# Surrogate-model predictions for real and hypothetical materials (not simulated directly)

1. a-Ti₀.₉Si₀.₁O₂/4H-SiC insulator-semiconductor interface: ML-r²SCAN with hybrid band edges (remark: a learned potential made the glass; this method failed a lab check) electron barrier -0.23 eV
2. a-InO₁.₂₉N₀.₁₄/GaN insulator-semiconductor interface: ML-r²SCAN with hybrid band edges (remark: a learned potential made the glass; this method failed a lab check) electron barrier -1.65 eV
3. amorphous Ti0.6P0.4O2.2 on 4H-SiC: ML-r²SCAN with hybrid band edges (remark: a learned potential made the glass; this method failed a lab check) electron barrier 0.61 eV
4. a-Sm₀.₆Si₀.₄O₁.₇/4H-SiC insulator-semiconductor interface: ML-r²SCAN with hybrid band edges (remark: a learned potential made the glass; this method failed a lab check; 4f levels left out) electron barrier 1.28 eV
5. a-AlPrO₃/AlGaAs₂ insulator-semiconductor interface: ML-r²SCAN with hybrid band edges (remark: a learned potential made the glass; this method failed a lab check; 4f levels left out) electron barrier 1.46 eV
6. a-Y₀.₆Si₀.₄O₂.₂/GaN insulator-semiconductor interface: ML-r²SCAN with hybrid band edges (remark: a learned potential made the glass; this method failed a lab check) electron barrier 2.66 eV
7. a-Ti₀.₇Ge₀.₃O₂/Si insulator-semiconductor interface: ML-r²SCAN with hybrid band edges (remark: a learned potential made the glass; this method failed a lab check) electron barrier 0.52 eV
8. amorphous Si0.9Nb0.1O2.05 on Ge: ML-r²SCAN with hybrid band edges (remark: a learned potential made the glass; this method failed a lab check) electron barrier 3.29 eV